Rough figures, taken from calculations and perturbed at random.

For reference, the approximate r²SCAN+rVV10 with HSE06 band edges conduction band discontinuity ΔEc (positive if higher in ZrSeS) for a vertical ZrSeS/GeSe heterostructure of monolayers (remark: unreliable, as it has next to no gap) is -1.58 eV.
We consider LaOCl on WSe2, for which the approximate r²SCAN+rVV10 with HSE06 band edges conduction band discontinuity ΔEc (positive if higher in LaOCl) is about 1.42 eV.
For WTe2 on Mo0.25W0.75Se2, we find the approximate r²SCAN+rVV10 with HSE06 band edges conduction band discontinuity ΔEc (positive if higher in WTe₂) to be 0.24 eV.
If approximate r²SCAN+rVV10 with HSE06 band edges is used for a vertical WSi₂N₄/SbI₃ heterostructure of monolayers, the resulting conduction band discontinuity ΔEc (positive if higher in WSi₂N₄) is 1.5 eV.
As for a vertical Mo₀.₇₅W₀.₂₅Te₂/ZrSeS heterostructure of monolayers (remark: unreliable, as it has next to no gap), the conduction band discontinuity ΔEc (positive if higher in Mo₀.₇₅W₀.₂₅Te₂) with approximate r²SCAN+rVV10 with HSE06 band edges comes out at 1.25 eV.
